Calculated results with some random noise added

According to approximate HSE, the V(Si)-Te(Si) complex in elemental silicon-I has an E(+/0) - E_VBM of 0.18 eV.